Compound	Theory	Remark	Density [g cm⁻³]
amorphous Fe61B36C3	ML-r2SCAN meta-GGA	a learned potential made the glass	6.94
glassy 73ZnO·14SiO2·13WO3	ML-r2SCAN+rVV10	a learned potential made the glass	5.42
glassy Ga0.81Hf0.19O0.684N0.607	ML-r2SCAN+rVV10	a learned potential made the glass	6.40
glassy Nb44As32S24	ML-r2SCAN+rVV10	a learned potential made the glass	6.09